Surrogate-model predictions

Ti(0001)/Pd2Si(0001) (Fe2P type); ML-predicted r²SCAN+rVV10 (remark: this method has passed no lab check, and failed one on pairs that react); ideal work of separation (W_sep) 4.02 J/m²
Pd3Sn(110) (Pm-3m)/La2O3(01-11) (P-3m1) interface; ML-predicted r²SCAN+rVV10 (remark: this method failed a lab check: work of separation); separation work 1.17 J/m²
RuAl(110) (Pm-3m)/AuBr(001) (P4_2/ncm) interface; ML-predicted r²SCAN+rVV10 (remark: this method failed a lab check: work of separation); separation work 0.79 J/m²
Co2Si(101) (Pnma)/Ag(110) (Fm-3m) interface; ML-predicted r²SCAN+rVV10; separation work 2.7 J/m²
ZrOS(110) (P2_13)/LaOF(100) (P4/nmm) interface; ML-predicted r²SCAN+rVV10; separation work 2.03 J/m²
ZnO(10-10) (P6_3mc)/Na2HgO2(001) (I4/mmm) interface; ML-predicted r²SCAN+rVV10; separation work 0.82 J/m²
Cu(100) (Fm-3m)/CsBr(110) (Pm-3m) interface; ML-predicted r²SCAN+rVV10 (remark: this method failed a lab check: work of separation); separation work 0.46 J/m²
Cr3C2(001) (Pnma)/AgGaSe2(101) (I-42d) interface; ML-predicted r²SCAN+rVV10 (remark: this method failed a lab check: work of separation); separation work 2.26 J/m²